Predictions of a model fitted to DFT for possibly hypothetical materials

With ML-r2SCAN+rVV10 with HSE06 band edges, we obtain for trigonal PtSe2(0001)/hexagonal MgTe(10-10) (remark: this method failed a lab check) a Φ_Bn of 2.2 eV. With ML-RPBE, we obtain for the (001) surface plane of CaCoGa3 (C2/m) a RPBE adsorption energy of OH of -1.2 eV. Calculations on Sr2SnAs4O14 (P21) with ML-r2SCANh yield a low-frequency dielectric constant of 9. With ML-RPBE, we obtain for the (110) surface plane of Ag2LaAl (Fm-3m) a RPBE adsorption energy of CO of -1.3 eV. With ML-r2SCAN+U+rVV10, we obtain for KIn2MnCl6 (Immm) a m_h of 1.8 m0. Calculations on the amorphous Nb0.8Pr0.2O2.3/4H-SiC interface with ML-r2SCAN with hybrid band edges (remark: a learned potential made the glass; this method failed a lab check; 4f levels left out) yield a conduction-band offset ΔE_c (Nb0.8Pr0.2O2.3 relative to 4H-SiC) of -0.2 eV. With ML-HSE06+SOC, we obtain for the InAs1−xPx (x = 0.1875)/Al0.625Ga0.375As0.3125Sb0.6875 interface, strained to GaSb (001) (remark: this method failed a lab check) an E_c(Al0.625Ga0.375As0.3125Sb0.6875) - E_c(InAs0.8125P0.1875) of 1.1 eV. With ML-RPBE, we obtain for the (01-18) surface plane of Ti4CGa3 (R-3m) an O adsorption energy (RPBE) of -2.5 eV. With ML-r2SCAN+rVV10, we obtain for TiN(001) on CeO2(111) (fluorite structure) (remark: this method failed a lab check) a W_sep of 1.6 J/m². With an ML model of the study of a defect (r2SCAN+rVV10, against HSE06's band edges), we obtain for P replacing Se in arsenic triselenide (As2Se3) (P21/c) (remark: further charges may be stable) an E_form (mid-gap Fermi level, growth conditions favoring the defect) of 1.0 eV. Calculations on the (102) surface plane of C4H4O4N2 (Pm) with ML-r2SCAN+rVV10 yield a specific surface energy of 0.2 J/m². With ML-r2SCAN+rVV10 with HSE06 band edges, we obtain for tetragonal W2B(211)/cubic BAs(111)B (remark: this method failed a lab check) a Φ_Bn of 1.3 eV. With ML-r²SCAN, we obtain for Mn2Cr5SbO12 (P-3m1) a G of 78 GPa. Calculations on the (0001) surface of Ti4PbS8 (R-3m) with ML-RPBE yield a RPBE adsorption energy of H2O of -0.4 eV. Calculations on ordered In0.6Al0.4As (C2) with ML-HSEsol (remark: without LO-TO splitting) yield a highest phonon wavenumber at q = 0 (without LO–TO splitting) of 360 cm⁻¹. Calculations on Na6FeBr6Cl2 (P-6) with ML-r2SCAN+U yield a formation energy per atom of -1.7 eV per atom.